All values below are estimates from a machine-learned model of what the named method would give, not calculations or measurements. Some random noise has been added.

Result for interstitial silver at the junction of Au (fcc) and Ge(110) (remark: an idealized interface), ML-r2SCAN level, best-site segregation energy: -1.8 eV.
The value we adopt for the ML-r2SCAN solute segregation energy (energy with the dopant at its preferred interface site less that with it in the semiconductor) of substitutional tellurium where La₃In meets Si(100) (remark: an idealized interface) is -2.9 eV.
ML-r2SCAN puts the segregation energy (negative when the best interface site is more stable than a site inside the semiconductor) for an interface between YGe and Si(111) containing an interstitial zirconium atom (remark: an idealized interface) at about -1.8 eV.
Based on ML-r2SCAN, the interface segregation energy (referenced to the dopant inside the semiconductor, negative if the best interface site attracts it) for one nickel atom in an interstitial position placed at the Ti (hcp)-on-Ge(100) interface (remark: an idealized interface) is estimated at -3.0 eV.
With the ML-r2SCAN functional, the segregation energy (negative when the best interface site is more stable than a site inside the semiconductor) for a single hydrogen interstitial at the Si(100) face beneath a layer of amorphous Mg₀.₈Al₀.₂O₁.₁ (remark: an idealized interface; a learned potential made the glass) works out to about -0.5 eV.
Note that the ML-r2SCAN segregation energy (energy change on moving the dopant from inside the semiconductor to its most stable interface site) for magnesium on a host lattice site at an interface site in the Au₂Ga/Si(110) stack (remark: an idealized interface) is about -2.0 eV.
Applied to the Mo_i defect at the Ge(111) face beneath a layer of ZrGe (remark: an idealized interface), ML-r2SCAN gives the best-site segregation energy as -1.88 eV.
Checked the ML-r2SCAN segregation energy (best interface site versus semiconductor bulk, negative values favour pile-up) for substitutional nitrogen on the Si site sitting between the TaB₂ film and the SiGe(110) surface (remark: an idealized interface) and got -2.66 eV.
The ML-r2SCAN data give the segregation energy for iron at an interstitial site placed at the LaGe-on-Ge(100) interface (remark: an idealized interface) as -2.7 eV.
If ML-r2SCAN is used for the ScRh₃ (relaxed from COD 2310176)/Si(100) heterointerface hosting oxygen at an interstitial site (remark: an idealized interface), the resulting segregation energy (best interface site versus semiconductor bulk, negative values favour pile-up) is -0.5 eV.
In the ML-r2SCAN description of the RhSi (FeSi type)/Si(110) heterointerface hosting an extra fluorine atom between lattice sites (remark: an idealized interface), the segregation energy per dopant atom is -1.6 eV.
If ML-r2SCAN is used for a single manganese interstitial placed at the V₃Pt (relaxed from COD 1538794)-on-Ge(110) interface (remark: an idealized interface), the resulting segregation energy per dopant atom is -2.5 eV.
At the ML-r2SCAN level, the solute segregation energy (energy with the dopant at its preferred interface site less that with it in the semiconductor) for an interstitial tungsten atom where Ca₅Ge₃ (relaxed from COD 1525750) meets Si(100) (remark: an idealized interface) is -1.6 eV.
